Surrogate-model predictions

Calculations on a nearest-neighbor pair of W on the Zr site and P replacing a Zr atom in Hf0.5Zr0.5O2 in hafnia's polar orthorhombic form, with Hf and Zr in alternate (001) planes with ML-estimated HSE06 (remark: shallow levels aren't counted) yield a transition level above valence band (-3/-4) of 5.09 eV. Calculations on Al on Zn's site next to As on O's site in InGaZnO4 in P2/m (an ordered alloy) with estimated HSE06 yield a complex binding energy, Al_Zn(+1) + As_O(+3) → Al_Zn–As_O(+4) of -1.21 eV. Calculations on interstitial Cr next to interstitial F in diamond-cubic Ge with ML-predicted HSE06 yield a binding energy (positive if they attract) (Cr_i(+1) + F_i(-1) → Cr_i–F_i(0)) of 0.68 eV. With estimated HSE06, we obtain for Pt in interstitial configuration carrying total charge +2 in LiTaO3 in R3c (rhombohedral) a long-range migration barrier of 2.17 eV. Calculations on As at a site normally held by Si and the O_i defect side by side in β-Si3N4 with estimated HSE06 yield a complex binding energy for total charge +1 of -0.08 eV. With surrogate HSE06, we obtain for a complex of a S atom occupying an O site and a Fe atom at an interstitial site in monoclinic ZrO2 a binding energy (attraction positive) for S_O(+4) + Fe_i(+3) → S_O–Fe_i(+7) of -1.6 eV. With surrogate HSE06, we obtain for Si occupying one Ga site as a nearest neighbour of the Se-on-O substitution in β-Ga2O3 a charge-conserving binding energy for Se_O(0) + Si_Ga(+1) → Se_O–Si_Ga(+1) of -0.31 eV. Calculations on the Mn_B-Se_N complex in h-BN in P63/mmc with ML-HSE06 (remark: shallow levels aren't counted) yield a E(0/-1) − E_VBM of 4.98 eV.